Calculated results with some random noise added

Compound & System & Functional & Binding energy (positive if they attract) (Fermi level at mid-gap) [eV] \\
\hline
polar orthorhombic HfO2 & N occupying one O site in the first coordination shell of Y occupying one Hf site & approximate HSE06 & -0.6 \\